Estimates for ideal, clean interfaces

## CoAl(110) on top of WB(112)
ML-r²SCAN+rVV10 results
remark: this method has passed no lab check, and failed one on pairs that react
ideal work of separation (W_sep): 3.95 J/m^2

## I4/m Ta4N5(001) on P4/nmm InBi(001)
ML-r²SCAN+rVV10 results
separation work: 0.99 J/m^2

## Nb2O5(111) covered by MgCu2(110)
ML-r²SCAN+rVV10 results
remark: this method failed a lab check: work of separation
separation work: 1.74 J/m^2

## BeF2(10-10) covered by Nb(110)
ML-r²SCAN+rVV10 results
remark: this method failed a lab check: work of separation
separation work: 0.95 J/m^2

## monoclinic BiVO4(11-1) covered by FeRh(110)
ML-r²SCAN+rVV10 results
remark: this method failed a lab check: work of separation
separation work: 1.56 J/m^2

## Al(110) covered by TmIn3(110)
ML-r²SCAN+rVV10 results
separation work: 1.62 J/m^2

## Sr2TiO4(001) covered by HfRu(110)
ML-r²SCAN+rVV10 results
remark: this method failed a lab check: work of separation
separation work: 1.22 J/m^2

## Cmcm HfSi2(010) on Fm-3m PaAs(100)
ML-r²SCAN+rVV10 results
separation work: 2.16 J/m^2

## MgB2(10-11) covered by CuAl2(211)
ML-r²SCAN+rVV10 results
separation work: 2.28 J/m^2

## TlBiS2(0001) covered by NbGe2(0001)
ML-r²SCAN+rVV10 results
remark: this method failed a lab check: work of separation
separation work: 0.65 J/m^2

## In(001) covered by Ru(10-10)
ML-r²SCAN+rVV10 results
separation work: 3.12 J/m^2

## Mo3Ge(100) covered by Tc(0001)
ML-r²SCAN+rVV10 results
separation work: 4.45 J/m^2

## SrRuO3(010) covered by CrSb(10-10)
ML-r²SCAN+rVV10 results
separation work: 2.28 J/m^2

## Pm-3m HfIr3(100) on P42/ncm AuI(001)
ML-r²SCAN+rVV10 results
remark: this method failed a lab check: work of separation
separation work: 1.32 J/m^2

## Bi2O2S(021) covered by YCuS2(101)
ML-r²SCAN+rVV10 results
separation work: 1.13 J/m^2

## Cd(0001) on Li3PO4(010) (lithiophosphate structure)
ML-r²SCAN+rVV10 results
remark: this method failed a lab check: a work of adhesion's change between two substrates
ideal work of separation (W_sep): 0.37 J/m^2

## hexagonal NbN(10-10) covered by ScTe(10-11)
ML-r²SCAN+rVV10 results
separation work: 2.17 J/m^2

## Ba4As2O(001) covered by ScAs(100)
ML-r²SCAN+rVV10 results
remark: this method failed a lab check: work of separation
separation work: 0.6 J/m^2

## CdP2(010) covered by Ru5Si3(010)
ML-r²SCAN+rVV10 results
remark: this method failed a lab check: work of separation
separation work: 1.97 J/m^2

## IrGe(001) covered by MnPd(110)
ML-r²SCAN+rVV10 results
separation work: 2.86 J/m^2

## Ru(0001) on top of NiGe(011)
ML-r²SCAN+rVV10 results
remark: this method has passed no lab check, and failed one on pairs that react
ideal work of separation (W_sep): 3.21 J/m^2

## PtO2(110) covered by Gd2BiO2(103)
ML-r²SCAN+rVV10 results
remark: this method failed a lab check: work of separation
separation work: 2.96 J/m^2

## NiSi(111) covered by TiAl3(001)
ML-r²SCAN+rVV10 results
separation work: 3.67 J/m^2

## NiSb(10-10) covered by Ni3B(001)
ML-r²SCAN+rVV10 results
separation work: 2.97 J/m^2

## VH2(111) covered by YNi2(111)
ML-r²SCAN+rVV10 results
separation work: 2.62 J/m^2

## Fm-3m Th(100) on Pnma IrSi(011)
ML-r²SCAN+rVV10 results
separation work: 3.71 J/m^2

## In(001) covered by Nb3S4(11-20)
ML-r²SCAN+rVV10 results
separation work: 0.87 J/m^2

## InGaAs2(112) [zincblende (110)] covered by Li(110)
ML-r²SCAN+rVV10 results
remark: this method failed a lab check: work of separation
separation work: 1.73 J/m^2

## Ca3BN3(110) covered by SnO2(101)
ML-r²SCAN+rVV10 results
separation work: 1.37 J/m^2

## BaO(100) covered by CuPN2(101)
ML-r²SCAN+rVV10 results
separation work: 1.58 J/m^2

## AlN(10-10) covered by CdP2(100)
ML-r²SCAN+rVV10 results
separation work: 1.56 J/m^2

## Ag(111) covered by PdAs2(111)
ML-r²SCAN+rVV10 results
separation work: 1.82 J/m^2